Estimates, from a fitted model

ML-estimated thermal conductivity [W/(cm K)]:
Be₂BaSb₂: 0.0388
GeTe0.92O0.08: 0.0130
Ca1.004Mg0.982Fe0.011Mn0.0024Al0.0006C2O6: 0.057
Ga₂Mg₂O₅: 0.096
MgGeP₂ (magnesium germanium phosphide): 0.215
VZrSb: 0.065
P₂Al₂Sb₃: 0.0429
Cd₀.₉₂Ni₀.₀₈Te: 0.0152
RhSnCa: 0.199
HPb3BrO3: 0.0099
PtAs3 [Im-3]: 0.092
GaSe₃Si: 0.0220
Ni₃Pd₃Sb₄: 0.259
ZrMn₀.₉₅Cd₀.₀₅P: 0.065
BiAgTeSe: 0.00462
CdTl3Br5: 0.00331